| crystal | symmetry | system | theory | remark | formation energy with Fermi level in mid gap [eV] |
|---|---|---|---|---|---|
| Ca2SiO4 (dicalcium silicate) | Pnma, orthorhombic | As dopant on a Si site (As_Si), under the most favorable growth conditions for the defect | ML-r2SCAN with HSE06 band edges | further charges may be stable | 0.32 |